Estimates, from a fitted model

Columns: ML-estimated band gap [eV]; ML-estimated Hill shear modulus [gigapascals]; ML-estimated formation enthalpy [eV/atom]; ML-estimated Young's modulus [GPa]
Li<sub>4</sub>As<sub>2</sub>I<sub>3</sub>: 2.06, 10, -0.93, 24.9
GdNiSbSO<sub>3</sub>: 1.97, 35, -2.01, 89
BaCo2Se3: 0.53, 19, -0.94, 50
Na<sub>3</sub>GeHO<sub>4</sub> [P2<sub>1</sub>/m]: 4.86, 24, -1.90, 60
ZrAg<sub>2</sub>Te<sub>2</sub>O<sub>6</sub>F<sub>2</sub>: 3.07, 23, -1.78, 59
EuFe<sub>4</sub>Ni<sub>3</sub>S<sub>12</sub>: 0.23, 38, -0.71, 97
CaY<sub>4</sub>C<sub>4</sub>O<sub>15</sub> [P-3c1]: 6.39, 51, -2.86, 131
CsBi<sub>3</sub>Te<sub>5</sub>: 0.16, 15, -0.38, 37.1